crystal & space group & system & method & remark & result \\
\hline
cubic LuS(100)/hexagonal BN(0001) interface & - & - & ML-r²SCAN+rVV10 with HSE06 band edges & this method failed a lab check & electron barrier 0.93 eV \\
Fe1 Ga7 O12 & P-1 & native Fe interstitial, defect formation energy minimized over growth conditions & ML-r²SCAN with HSE06 band edges & further charges may be stable & formation energy with Fermi level in mid gap 1.47 eV \\
Si-Bi-Sb glass (13 at.% Bi and 9 at.% Sb, balance Si) & - & - & ML-r²SCAN with HSE06's shift & a learned potential made the glass; this method failed a lab check & predicted Tauc gap 0.88 eV \\
Zr & P6$_3$/mmc & Mg as a dilute alloying solute & ML-r2SCAN & - & heat of solution from its element 0.23 eV \\
Hf1 In1 O4 Rb1 & P2$_1$/m & - & ML-r²SCAN+rVV10 & - & bulk modulus 71 GPa \\
I solute in Cu at 400 K & - & - & ML-r2SCAN & - & free energy of segregation to grain boundaries -1.32 eV \\
ReBr3 & P21/m & La on Br's site & ML-r²SCAN+rVV10 with HSE06 band edges & further charges may be stable & transition level above valence band (+1/0) 0.89 eV \\
Sb1 Se1 V1 & P2/m & - & ML-r2SCAN & - & bulk modulus 51.6 GPa \\
ScPdSbO6 & P-31c & - & ML-r²SCAN+U and HSE06 & - & static dielectric constant 13.9 \\
amorphous Nb56Se44 oxide & - & - & ML-r²SCAN+rVV10 & a learned potential made the glass & Young's modulus 53 GPa \\
cubic CdSe(110) deposited on rhombohedral SrCN$_2$(01-12) & - & - & ML-r²SCAN+rVV10 & this method failed a lab check & work of separation 0.58 J/m² \\
Cu3 Ge2 Sc1 & C2/m & - & ML-r2SCAN & - & plasma frequency 3.82 eV \\
As1 Cr1 Pt2 S2 Se1 Y4 & C2 & - & ML-r²SCAN+rVV10 & - & shear modulus 42.8 GPa \\
W(110) on LiNbO3(11−20) (lithium niobate structure) & - & - & ML-r²SCAN+rVV10 & this method failed a lab check & work of separation 2.18 J/m² \\
Ac1 Bi12 O36 Sc11 & P1 & evaluated at temperature T = 300 K & ML-r2SCAN & - & isotopically pure lattice thermal conductivity 1.44 W/(m K) \\
silicon strontium oxide glass (Sr/(Si+Sr) = 0.26) & - & - & ML-r2SCAN & a learned potential made the glass & predicted gap with tail states 4.32 eV \\
In0.125Ga0.875As0.1875Sb0.8125/In0.3125Al0.6875As0.6875Sb0.3125 on In0.375Ga0.625Sb(001) & - & - & ML-HSE06 + SOC & this method failed a lab check & hole barrier from the first layer into the second 0.41 eV \\
Ag1 Ga8 Li7 S14 Te2 & Cmcm & - & ML-r²SCANh & - & formation energy -1.06 eV per atom \\
Al3 As5 Ba3 & R-3c & Ru-for-Al substitution & ML-r²SCAN+rVV10 with HSE06 band edges & further charges may be stable & transition level above valence band (0/-1) 0.96 eV \\
a-ZrO$_2$–crystalline TaAlN$_2$ interface & - & - & ML-r2SCAN & a learned potential made the glass; this method failed a lab check & effective work function 3.90 eV \\
Mg2 N3 Ta1 & C2/m & Th-for-N substitution & ML-r²SCAN with HSE06 band edges & further charges may be stable & transition level above valence band (0/-1) 2.12 eV \\
Ge17 O36 Pb1 & I-4 & - & ML-r2SCAN & - & formation energy -1.69 eV per atom \\
monolayer InSe on a NbN(100) electrode & - & - & ML-r²SCAN+rVV10 with HSE06 band edges & this method failed a lab check & electron barrier 0.27 eV \\
Li2C2O4·8H2O & P-1 & (010) surface, from the bulk band edges & ML-HSE06 & - & ionization energy 6.80 eV \\